Ti<sub>3</sub>CP in #63
functional: ML-r²SCAN
incompressibility: 185 GPa

LiCuS<sub>2</sub>(010) surface in #58
functional: ML-r2SCAN+rVV10
E<sub>vac</sub> − E<sub>VBM</sub>: 6.08 eV

La<sub>3</sub>AsS<sub>3</sub>(101) surface in #11
functional: ML-RPBE
DFT-RPBE OH adsorption energy: -0.30 eV

Sn (100)/single-layer SnSe<sub>2</sub> junction
functional: ML-r2SCAN+rVV10
unrelaxed interfacial cleavage energy: 0.70 J m⁻²

Sn3O4 in Pbcn, (311) surface
functional: ML-r²SCAN
energy of adsorption of OH (r²SCAN meta-GGA): 0.53 eV

Mg<sub>2</sub>Hf<sub>7</sub>O<sub>16</sub> in #117, Hf<sub>i</sub> defect
functional: an ML model of the study of a defect (r2SCAN, against HSE06's band edges)
remark: further charges may be stable
mid-gap defect formation energy in the most favourable chemical-potential limit: -1.49 eV

Ta<sub>2</sub>O<sub>5</sub> (tantalum pentoxide) in #99, (210) face
functional: ML-r²SCAN
E<sub>surf</sub>: 0.92 J m⁻²

CaSmPt2 in Amm2
functional: ML-GGA-PBEsol
modulus of elasticity in shear: 34.0 GPa

Ti<sub>4</sub>Fe<sub>3</sub>Ni in #47
functional: ML-r²SCAN
plasma frequency: 4.58 eV

BiSb<sub>7</sub>Te<sub>12</sub> in #12, Sn<sub>Bi</sub> defect, in the growth that favours it most
functional: ML-r2SCAN+rVV10 with HSE06 band edges
remark: further charges may be stable
formation energy (E<sub>F</sub> = E<sub>g</sub>/2): -0.26 eV

Ga (010)/single-layer GeS junction
functional: ML-r2SCAN+rVV10 with HSE06 band edges
remark: this method failed a lab check
Schottky barrier to the conduction band: 1.03 eV

Cu<sub>3</sub>(NO<sub>3</sub>)<sub>2</sub> in #2
functional: ML-r2SCAN+rVV10
remark: without LO-TO splitting
highest-frequency Γ mode without LO–TO splitting: 1475 1/cm

a-(In<sub>2</sub>O<sub>3</sub>)<sub>0.42</sub>(Na<sub>2</sub>O)<sub>0.3</sub>(B<sub>2</sub>O<sub>3</sub>)<sub>0.28</sub>
functional: ML-r²SCAN
remark: a learned potential made the glass
ε(0): 10.3

V<sub>6</sub>GaSn<sub>2</sub>SbAs in #12
functional: ML-r²SCAN
plasma frequency: 1.69 eV

C<sub>12</sub>H<sub>9</sub>BrCl<sub>3</sub>FO in #2
functional: ML-r2SCAN+rVV10
electron effective mass m*: 5.7 mₑ

BaZr2O5 in Cmcm, neutral O vacancy, O-rich
functional: ML-r²SCAN
formation energy E<sub>f</sub>: 6.48 eV

a-Si<sub>0.47</sub>Y<sub>0.3</sub>Ba<sub>0.23</sub>O<sub>0.513</sub>N<sub>0.738</sub>
functional: ML-r2SCAN+rVV10
remark: a learned potential made the glass
mass per unit volume: 4.41 g/cm3

Pb<sub>2</sub>ZnNpO<sub>6</sub> in #12
functional: ML-r2SCAN+U
electron effective mass m*: 6.6 mₑ

MgTi<sub>2</sub>MnCo<sub>2</sub>Al<sub>2</sub> in #115
functional: ML-r²SCAN
plasma frequency: 2.11 eV

Sr<sub>4</sub>La<sub>5</sub>Hf<sub>15</sub>Zn<sub>12</sub> in #174
functional: ML-r²SCAN
predicted electronic band gap: 0.00 eV

Y (0001)–YAlO<sub>3</sub> (010) (orthorhombic perovskite structure) interface
functional: ML-r2SCAN+rVV10 with HSE06 band edges
Schottky barrier to the conduction band: 2.90 eV

tetragonal europium orthovanadate in #141
functional: ML-r²SCAN
modulus of elasticity in shear: 45.1 GPa

CuMnPtO<sub>6</sub> in #163, neutral Vac<sub>O</sub> defect, O-rich
functional: ML-r²SCAN
formation energy E<sub>f</sub>: 1.52 eV

Pt<sub>6</sub>Cu<sub>7</sub> in #139
functional: ML-r²SCAN
predicted electronic band gap: 0.00 eV